Machine-learning estimates, not calculations

estimated r2SCAN+rVV10 gives hexagonal TaSi$_2$(10$\bar{1}$1) with a cubic LaMg$_3$(111) overlayer a W$_{sep}$ of 2.66 J m-2. estimated r2SCAN+rVV10 predicts that cubic TlCl(110) with a cubic V$_3$Sn(100) overlayer (remark: this method failed a lab check: work of separation) has a W$_{sep}$ of 1.15 J m-2. estimated r2SCAN+rVV10 gives P4/mmm NbIr(101) on P4/mmm CuAu(101) a W$_{sep}$ of 3.2 J m-2. estimated r2SCAN+rVV10 predicts that orthorhombic Zr$_3$AlN(001) with a cubic NiAl(110) overlayer has a W$_{sep}$ of 3.12 J m-2. estimated r2SCAN+rVV10 predicts that tetragonal AgAlSe$_2$(103) with an orthorhombic AlGaN$_2$(110) [wurtzite (10-10)] overlayer has a W$_{sep}$ of 1.85 J m-2. estimated r2SCAN+rVV10 predicts that hexagonal WC(10$\bar{1}$0) with a cubic RhSi(100) overlayer has a W$_{sep}$ of 3.34 J m-2. estimated r2SCAN+rVV10 gives P63/mmc SrCuAs(10-10) on P63/mmc GaS(0001) a W$_{sep}$ of 0.43 J m-2. estimated r2SCAN+rVV10 predicts that cubic LaZn(100) with a cubic Cs(100) overlayer has a W$_{sep}$ of 0.61 J m-2. estimated r2SCAN+rVV10 gives orthorhombic Cu$_3$Sn(100) with a rhombohedral PtCoO$_2$(0001) overlayer a W$_{sep}$ of 4.8 J m-2. estimated r2SCAN+rVV10 predicts that cubic RbH(100) with a cubic Pb(110) overlayer (remark: this method failed a lab check: work of separation) has a W$_{sep}$ of 0.4 J m-2. estimated r2SCAN+rVV10 gives Fm-3m NbC(100) on Pm-3m Ni3Si(100) a W$_{sep}$ of 3.6 J m-2. estimated r2SCAN+rVV10 predicts that cubic MnSe(100) with a tetragonal In(110) overlayer (remark: this method failed a lab check: work of separation) has a W$_{sep}$ of 0.67 J m-2. estimated r2SCAN+rVV10 gives the CuAl2-type Ta$_2$B(101)/Y(0001) interface (remark: this method has passed no lab check, and failed one on pairs that react) a W$_{sep}$ of 3.26 J m-2. estimated r2SCAN+rVV10 predicts that cubic ScS(100) with a monoclinic NbSe$_3$(001) overlayer has a W$_{sep}$ of 1.08 J m-2. estimated r2SCAN+rVV10 gives trigonal ZrTe$_2$(0001) with a trigonal PtTe$_2$(0001) overlayer a W$_{sep}$ of 0.41 J m-2. estimated r2SCAN+rVV10 gives Fm-3m PtSn2(111) on Pnma BaCl2(001) (remark: this method failed a lab check: work of separation) a W$_{sep}$ of 0.47 J m-2.